- hexagonal Pd4AlO2 (space group P6_3/mmc): ML-r2SCAN modulus of rigidity 44 GPa
- cubic W (space group Pm-3n), dilute In impurity: ML-r2SCAN solution enthalpy referenced to the pure solute element 1.9 eV
- SrSnO3/Y0.5Bi0.5ScO3 on BaZr0.75Ti0.25O3(001): an ML model of a dielectric-dependent hybrid+SOC (remark: this method failed a lab check) VBO (SrSnO3 − Y0.5Bi0.5ScO3) -1.3 eV
- barite-type RaSO4: ML-r2SCAN hole mass 7 mₑ
- triclinic Gd16O23 (space group P1), (01-1) slab: ML-r2SCAN+rVV10 ionization energy 3.1 eV
- Ru(0001) in contact with V2C(111): ML-r2SCAN+rVV10 (remark: this method failed a lab check) work of separation W_sep 4.5 J m⁻²
- Ca8SiNi3Rh12 (space group I4/mmm): ML-r2SCAN predicted electronic band gap 0.0 eV
- I-42d AgAlTe2(101) on P63/mmc InGaO3(0001): ML-r2SCAN+rVV10 with HSE06 band edges VBO (AgAlTe2 − InGaO3) 3.1 eV
- Fm-3m LiI(110)/Fm-3m CaTe(100): ML-r2SCAN+rVV10 (remark: this method failed a lab check) work of separation W_sep 0.4 J m⁻²
- amorphous Al0.8B0.2O1.5 on 4H-SiC: ML-r2SCAN with hybrid band edges (remark: a learned potential made the glass; this method failed a lab check) conduction band discontinuity (Al0.8B0.2O1.5 relative to 4H-SiC) 1.3 eV
- rhombohedral Cu3MgCr8S16 (space group R3m): ML-r2SCAN bulk modulus B 94 GPa
- Na3B3S10 (space group P2/m): ML-r2SCAN predicted electronic band gap 2.6 eV
- rhombohedral NiGe3 (space group R-3m), (0001) slab: ML-r2SCAN electron work function 4.6 eV
- orthorhombic Sr2OClF (space group Pnna): ML-r2SCAN+rVV10 electron band mass 0.5 mₑ
- Al8RuV7O32 (space group C2): ML-HSE06 predicted electronic band gap 2.3 eV
- CsAsBr4 (space group P21): ML-r2SCAN total (electronic + ionic) dielectric constant 6.6